Estimated by a model fitted to DFT

Calculations on a nearest-neighbor P_N–O_i pair in β-Si3N4 with surrogate HSE06 hybrid DFT yield a binding energy ((P_N-O_i)^3+ formed from P_N^2+ + O_i^+, isolated defects minus complex) of 3.49 eV.

With ML-HSE06 hybrid DFT, we obtain for a nearest-neighbor Te_N–Ti_Ga pair in GaN a binding energy (EF = Ev + Eg/2, isolated defects minus complex) of -0.25 eV.

With ML-predicted HSE06 hybrid DFT, we obtain for a nearest-neighbor In_Hf–Ta_Hf pair in ordered Hf0.5Zr0.5O2 (#7) (an ordered alloy) (remark: shallow levels aren't counted) an E(2-/4-) - E_VBM of 5.23 eV.

Calculations on Sn on C's site next to interstitial O in 4H-SiC (P63mc) with surrogate HSE06 hybrid DFT yield a binding energy ((Sn_C-O_i)^0 formed from Sn_C^0 + O_i^0, isolated defects minus complex) of 0.35 eV.

Calculations on a nearest-neighbor Ga_N–Sr_Si pair in Si2N2O (#36) with estimated HSE06 hybrid DFT (remark: shallow levels aren't counted) yield an E_CBM - E(0/-) of 3.87 eV.

Calculations on a nearest-neighbor Co_i–Cu_i pair in α-Al2O3 with surrogate HSE06 hybrid DFT yield a binding energy ((Co_i-Cu_i)^6+ formed from Co_i^3+ + Cu_i^3+, isolated defects minus complex) of -2.28 eV.

Calculations on Mn on Ti's site next to Si on Ti's site in anatase TiO2 (I41/amd) with ML-estimated HSE06 hybrid DFT (remark: shallow levels aren't counted) yield an E(2+/+) - E_VBM of 0.98 eV.

With surrogate HSE06 hybrid DFT, we obtain for a nearest-neighbor P_Ge–Na_i pair in Ge a binding energy (neutral defects, isolated defects minus complex) of 0.09 eV.

With ML-predicted HSE06 hybrid DFT, we obtain for a nearest-neighbor Ag_Zn–Be_Zn pair in ZnO (remark: shallow levels aren't counted) an E(+/0) - E_VBM of 0.28 eV.

With ML-estimated HSE06 hybrid DFT, we obtain for a nearest-neighbor Si_N–Y_Al pair in AlN (remark: shallow levels aren't counted) an E_CBM - E(4+/3+) of 5.14 eV.

With ML-predicted r2SCAN meta-GGA, we obtain for N_i migration in garnet Y3Al5O12 (charge state +1) a migration barrier of 1.24 eV.

Calculations on oxygen-vacancy-assisted migration of oxygen-site chlorine in bixbyite Y2O3 (charge state -1) with ML-estimated HSE06 hybrid DFT yield a migration barrier of 3.05 eV.